## monoclinic Dy₁₄Mn₇Zn₇FePd₇ [P2₁/m]
ML-r2SCAN results
plasma energy in r2SCAN: 1.6 eV